Surrogate-model predictions

## PtSi(100)/NbIr(101)
surrogate r2SCAN+rVV10 results
work of separation (WoS): 3.73 J/m²

## P63/mmc ZrNi3(10-10) on Pna21 MgGeN2(100)
surrogate r2SCAN+rVV10 results
remark: this method failed a lab check: work of separation
work of separation (WoS): 2.98 J/m²

## Fm-3m Rh(100) on P-31c Ti6O(0001)
surrogate r2SCAN+rVV10 results
work of separation (WoS): 6.55 J/m²

## P213 CoSi(100) on Cmcm HfGe2(010)
surrogate r2SCAN+rVV10 results
work of separation (WoS): 2.97 J/m²

## MoB(001)/Li(111)
surrogate r2SCAN+rVV10 results
work of separation (WoS): 2.27 J/m²

## PdAs2(111)/V6C5(0001)
surrogate r2SCAN+rVV10 results
work of separation (WoS): 3.13 J/m²

## CaH2(100)/ZnSe(110)
surrogate r2SCAN+rVV10 results
work of separation (WoS): 0.71 J/m²

## ScGe(010)/Si(110)
surrogate r2SCAN+rVV10 results
remark: this method failed a lab check: work of separation
work of separation (WoS): 2.04 J/m²

## Zr(0001)/Hf3Si2(110)
surrogate r2SCAN+rVV10 results
work of separation (WoS): 3.94 J/m²

## Ti3SiC2(0001)/SrSb2O6(11-20)
surrogate r2SCAN+rVV10 results
remark: this method failed a lab check: work of separation
work of separation (WoS): 5.1 J/m²

## Pm-3m ScRh3(110) on Pm-3m LaMg(111)
surrogate r2SCAN+rVV10 results
work of separation (WoS): 3.82 J/m²

## V3Ge(110)/IrSb3(110)
surrogate r2SCAN+rVV10 results
remark: this method failed a lab check: work of separation
work of separation (WoS): 4.14 J/m²